These calculated values have been blurred a little, so none is exact

zinc-blende ZnS, Ar interstitial with charge 0 by approximate HSE06 (remark: The lowest form's or the saddle's largest moves, in the smaller cell and then in HSE06, add up to over 0.8 Å, so HSE06's value is less sure) -> rate-limiting migration barrier (in all three dimensions) 0 eV
WSe2 [P63/mmc], Fe interstitial, q = +1, bulk 2H, unpaired electrons: 3 by approximate r2SCAN -> activation energy for migration (within the (0 0 1) plane) 0.66 eV
θ-Al2O3 [C2/m], Hf_Al-H_i pair by approximate HSE06 -> binding energy (positive if they attract) (Hf_Al(-1) + H_i(-1) → Hf_Al–H_i(-2)) 0.13 eV
monoclinic HfO2, S on the O site beside La substituting for Hf by approximate HSE06 (remark: a level of La_Hf–S_O may be missing) -> binding energy for La_Hf(-1) + S_O(+2) → La_Hf–S_O(+1) 1.05 eV
bixbyite In2O3, vacant In site with substitutional Sn on the In site as its nearest neighbour by approximate HSE06 -> binding energy for E_F pinned at the conduction band's bottom 1.38 eV
LaAlO3, interstitial S in the +2 charge state, rhombohedral by approximate r2SCAN -> migration barrier (along [1 2 -1]) 1.97 eV
monoclinic ZrO2, Ga on Zr's site next to Ta on Zr's site by approximate HSE06 -> (0/-1) level measured from the valence band maximum 4.57 eV
cassiterite (SnO2), complex of the oxygen vacancy and a vacant oxygen site by approximate HSE06 (remark: v_O–v_O(+4) may not be converged) -> ε(+4/+2) above the valence band maximum 1.45 eV
beta-Ga2O3, Mg on Ga's site next to a vacancy of Ga by approximate HSE06 (remark: Mg_Ga–v_Ga(-3) may not be converged; Mg_Ga–v_Ga can rearrange into a lower defect) -> -2/-3 level, VBM-referenced 1.93 eV
silicon, interstitial Mn atoms [+1], unpaired electrons: 4 by approximate r2SCAN -> long-range migration barrier (in all three dimensions) 0.81 eV
rock-salt MgO, La_i carrying total charge +3 by approximate r2SCAN (remark: In r2SCAN a form with the displaced host atom further from the guest, or the host further rearranged, lies up to 0.9 eV below the lowest compact form; The r2SCAN search in 128 sites also met a path whose top is at only about 2.7 eV) -> migration barrier (in all three dimensions) 4.9 eV
wurtzite BeO, interstitial Mg in the +2 charge state by approximate HSE06 (remark: In r2SCAN a form with the displaced host atom further from the guest, or the host further rearranged, lies up to 0.2 eV below the lowest compact form) -> energy barrier for diffusion (excluding formation) (within the (0 0 1) plane) 1.35 eV
wurtzite GaN, Be on Ga's site next to Mn on Ga's site by approximate HSE06 -> ε(+1/0) − E_V 0.67 eV
2H-MoS2 [P63/mmc], C_S substitution by approximate HSE06 -> transition level above valence band (0/-1) 0.56 eV
bulk hexagonal BN, substitutional carbon on the boron sublattice by approximate HSE06 -> ε(0/-1) referenced to the valence band edge 5.71 eV
bulk 2H-WS2, C on interstitial sites carrying total charge 0 by approximate r2SCAN -> migration enthalpy (within the (0 0 1) plane) 2.9 eV